Surrogate-model predictions

compound; functional; remark; work of separation [J/m²]
PtSn (10-10) on a K2PdCl4 (100) substrate; ML-predicted r2SCAN+rVV10; this method failed a lab check: work of separation; 0.36
NbP (101) on a Mo (100) substrate; ML-predicted r2SCAN+rVV10; -; 4.73